Surrogate-model predictions

{"compound": "trigonal SrMg2As2(0001)/orthorhombic La3TaO7(110)", "method": "ML-r²SCAN+rVV10", "ideal work of separation [J/m²]": 0.92}
{"compound": "Pm-3m CsBr(110) on Fd-3m ZnGa2O4(110)", "method": "ML-r²SCAN+rVV10", "ideal work of separation [J/m²]": 0.53}